Surrogate-model predictions

Compound; Functional; Separation work [J/m²]
SnSe(111) [Cmcm]/CuRhO2(01-12) [R-3m] interface; surrogate r2SCAN+rVV10; 1.38
ScPt(111) [Pm-3m]/Rh2P(110) [Fm-3m] interface; surrogate r2SCAN+rVV10; 3.12